Estimates, from a fitted model

Columns: ML-estimated bulk modulus B [GPa]; ML-estimated hardness [HV]; ML-estimated formation enthalpy [eV/atom]
F$\bar{4}$3m Ba$_{2.55}$Mg$_{0.45}$Lu$_{2}$Zn$_{5}$O$_{11}$ 117 709 -2.64
EuS2 68 323 -1.84
Bi$_{2}$Mn$_{3}$HfO$_{11}$ 137 833 -2.04
Im$\bar{3}$m K$_{0.75}$Na$_{0.25}$ 4.00 12.1 0.01
BaN 32.2 245 -0.64
YFe$_{4}$P$_{11.6}$N$_{0.4}$ 155 1188 -0.56
RhMoCo 265 553 -0.11
Zn$_{2}$MgSe$_{3}$ 59 155 -1.07
Hf$_{0.96}$Y$_{0.04}$O$_{1.971}$ 195 1065 -3.90
Ga$_{2}$MgF$_{8}$ 52 460 -3.19
BaZnNiP$_{2}$Se$_{8}$ 33.0 262 -0.69
Ni$_{3}$CeSi 115 590 -0.63
PtRe$_{2}$K$_{4}$Br$_{10}$O$_{3}$ 13.8 119 -1.25
SnGe$_{0.9}$Si$_{0.1}$ 60 411 0.01
Mg$_{0.72}$Mn$_{0.28}$Cr$_{2}$O$_{4}$ 198 1316 -2.55
FeGaSr$_{2}$O$_{5}$ 126 632 -2.57
Ta0.09W0.91B 359 3234 -0.41
Zr$_{2.2}$Ni$_{2}$Sn$_{0.8}$ 147 1108 -0.62
CeCoSn5 76 266 -0.41
Tm$_{3}$Si$_{4}$Pd$_{4}$ 137 725 -1.00
Y$_{2}$SiWO$_{8}$ 164 826 -3.26
CsCa$_{0.85}$Sr$_{0.15}$F$_{3}$ 46.2 128 -3.74
C2/c Ca$_{1.01}$Sn$_{0.95}$Zr$_{0.06}$Fe$_{0.01}$Si$_{0.98}$O$_{5}$ 121 684 -2.87
Ca$_{0.5}$Mg$_{1.5}$N 81 538 -0.80